Estimates for ideal, clean interfaces

Si$_3$Ge(110) (P$\bar{4}$m2) [diamond structure (100)]/NaHoS$_2$(10$\bar{1}$4) (R$\bar{3}$m)
functional: ML-predicted r2SCAN+rVV10
work of separation: 1 J/m²

FeNi$_3$(100) (Pm$\bar{3}$m)/Cu(110) (Fm$\bar{3}$m)
functional: ML-predicted r2SCAN+rVV10
work of separation: 4.1 J/m²

CaZrO$_3$(001) (Pnma)/CsPbBr$_3$(010) (Pnma)
functional: ML-predicted r2SCAN+rVV10
work of separation: 0.7 J/m²

Tl(0001)/cubic perovskite-structured SrVO$_3$(110) interface
functional: ML-predicted r2SCAN+rVV10
remark: this method has passed no lab check, and failed one on pairs that react
work of separation: 0.5 J/m²

Pm-3m TaIr3(111) on Fm-3m Co2MnAl(110)
functional: ML-predicted r2SCAN+rVV10
work of separation: 4.9 J/m²

Zn(0001)/Sn-terminated 211 MAX-structured Zr$_2$SnC(0001) interface
functional: ML-predicted r2SCAN+rVV10
remark: this method has passed no lab check, and failed one on pairs that react
work of separation: 1.4 J/m²

TaS$_2$(0001) (P6$_3$/mmc)/LuRh$_2$(111) (Fd$\bar{3}$m)
functional: ML-predicted r2SCAN+rVV10
work of separation: 2.5 J/m²

Tl(0001)/litharge-structured SnO(001) interface
functional: ML-predicted r2SCAN+rVV10
remark: this method failed a lab check: a work of adhesion's change between two substrates
work of separation: 0.4 J/m²